Values estimated by a neural network (not simulated directly)

With ML-r2SCAN meta-GGA, we obtain for the a-SiO2/a-HfO2 interface with Ta–Ca oxide interlayer (cation ratio 75:25) (remark: a learned potential made the glass; this method failed a lab check; the HfO2 is largely crystalline) a Vt shift of -0.316 V.